A fitted model's guesses

When B₆CaMo₂ (Immm) is calculated with ML-DFT (r2SCAN), the smallest principal Drude plasma energy ħω_p is 4.11 eV.
When GeH₆N₁₄O₄ (P1̄) is calculated with ML-r2SCAN+rVV10, the me* (DOS) is 7.5 mₑ.
When CaS₅Si₂ (C2/m) is calculated with ML-DFT (r2SCAN), the phonon cutoff frequency is 643 cm^-1.
When DyIn₂Sn (P6₃/mmc) is calculated with ML-DFT (r2SCAN), the speed of longitudinal sound waves is 3.45 km/s.
We ran ML-DFT (r2SCAN) on Co₂CuGe₂TiW (Fmmm) and found that its CIE L* is 77.7.
We ran ML-DFT (r2SCAN) on W4Al3 (P21/m) and found that its ρ is 12.5 g/cm^3.
When the (310) surface of Mg2CdTeS2 (Cmc21) (from the bulk band edges) is calculated with ML-r2SCAN+rVV10, the conduction band minimum below the vacuum level is 3.64 eV.
When CF₈O₁₂Pb₈Te₃ (P1̄) is calculated with ML-DFT (r2SCAN), the DFT+SOC formation energy is -1.69 eV/atom.
We ran ML-DFT (r2SCAN) on the (001) surface plane of Cu₃Ge (copper germanide) (Pmmn) and found that its half the trace of the surface stress tensor (tensile positive) is 1.97 N/m.
We ran ML-DFT (r2SCAN) on Bi2(SO3)2(SO4) (C2/c) and found that its ΣI_IR is 14195 km/mol.
We ran ML-DFT (r2SCAN) on RhIrZn4Ge2 (P-6m2) and found that its smallest principal Drude plasma energy ħω_p is 2.00 eV.
When Al₃Sc(111) on a BaWO₄(001) (scheelite type) substrate is calculated with ML-r2SCAN+rVV10, the metal–substrate distance is 1.81 angstrom.